Machine-learning estimates, not calculations

Within ML-HSE06, the 0 state of Be atom at an interstitial site in orthorhombic Si2N2O is found to have an energy barrier for diffusion (excluding formation) of 0.75 eV. Migration of interstitial Be in Cu2O [Pn-3m] (cuprite, charge +2) was studied in estimated r2SCAN, where its long-range migration barrier equals 0.63 eV. Within ML-estimated HSE06, a Be_Si substitution next to sulfur replacing a carbon atom in 3C-SiC [F-43m] is found to have a fixed-charge binding energy (q = 0) of 3.14 eV. Lu migration by the vacancy mechanism in HfO2 [Pca21] (polar orthorhombic, on Hf's site, paired with a vacancy of Hf, charge -5) was studied in surrogate HSE06, where its migration barrier equals 2.95 eV. Interstitial Be diffusion in GeO2 [P42/mnm] (rutile, charge +2) was studied in estimated r2SCAN, where its activation energy for migration equals 0.74 eV. Be on Y's site next to Te on O's site in cubic Y2O3 was studied in ML-HSE06, where its fixed-charge binding energy for Be_Y(+1) + Te_O(+3) → Be_Y–Te_O(+4) equals 3.49 eV. Within estimated HSE06, Ca on W's site next to F on Se's site in bulk 2H-WSe2 (remark: shallow levels aren't counted) is found to have a position of the -1/-2 level above the VBM of 0.91 eV. Lithium on the beryllium site beside lanthanum at a beryllium site in wurtzite BeO was studied in ML-HSE06, where its binding energy for La_Be(+1) + Li_Be(0) → La_Be–Li_Be(+1) equals 0.94 eV. La on Ga's site next to a vacancy of In in InGaZnO4 [P2/m] (an ordered alloy) was studied in ML-HSE06, where its pair binding energy (La_Ga(0) + v_In(0) → La_Ga–v_In(0)) equals 0.96 eV. Within ML-estimated HSE06, a vacancy of S next to interstitial K in bulk 2H-MoS2 is found to have a binding energy associated with v_S(-2) + K_i(+1) → v_S–K_i(-1) of 1.25 eV. A complex of Na at an interstitial site and interstitial C at nearest-neighbour separation in zinc-blende ZnTe was studied in ML-predicted HSE06 (remark: shallow levels aren't counted), where its ε(0/-1) − E_V equals 1.14 eV. Substitutional Bi on the C sublattice beside B replacing a C atom in cubic diamond (C) was studied in ML-estimated HSE06, where its reaction energy gain for B_C(-1) + Bi_C(+1) + h⁺ → B_C–Bi_C(+1) equals 2.27 eV.